Estimates, from a fitted model

# ML-estimated elastic constant C44 [GPa]; ML-estimated bulk modulus [GPa]; ML-estimated shear modulus μ [gigapascals]; ML-estimated melting temperature T_m [K]; ML-estimated heat conductivity [W m⁻¹ K⁻¹]
Nb$_{7}$Ge$_{6}$C$_{2}$ 100, 180, 96, 1900, 16
Fe$_{0.46}$Co$_{0.54}$ 130, 190, 86, 1800, 140
Au$_{5}$SiB$_{2}$ 37, 150, 30.4, 1000, 23
MgTa 66, 90, 52, 1700, 30
cubic Pd$_{3}$S (Pm$\bar{3}$m) 38, 130, 37.5, 1200, 8
Ti1.1Ru1.9 80, 230, 81, 2000, 16
SrMg(CO$_{3}$)$_{2}$ 34, 80, 40.4, 1300, 3.1
Ru$_{0.08}$Rh$_{0.92}$ 170, 260, 148, 2000, 90
Na$_{2}$DyAsH$_{8}$ 14, 26, 16.7, 740, 2.1
Mo3Sb5.56Te1.44 (Im-3m) 73, 110, 61, 1500, 3.9
Hf$_{7}$Ni 45, 110, 40.3, 1800, 9
Ti(WS$_{4}$)$_{2}$ 13, 23, 14.4, 970, 2.1
HgS2 (Pa-3) 25, 55, 20.3, 830, 1.6
Si2Ni5F18 41, 65, 40.8, 1100, 3.1
RbCl$_{0.15}$Br$_{0.85}$ 4.4, 15, 6.7, 940, 1.9
Ir5SnP2 63, 230, 75, 1600, 10
Nb$_{1.18}$Ni$_{11.82}$ 120, 210, 86, 1600, 37
cubic Co$_{54}$Mn$_{23}$Al$_{23}$ (Fm$\bar{3}$m) 140, 180, 98, 1700, 24
Zr(SeO4)2 44, 63, 35.1, 1000, 3.4
Sc0.9Lu0.1F3 19, 65, 41.7, 1700, 6.5
ZrAlCu$_{2}$Te$_{2}$ 36, 54, 33.5, 1300, 6.7
Lu$_{2}$Cd$_{17}$ 30, 61, 28.0, 890, 36
BeAlPO 90, 130, 82, 2100, 22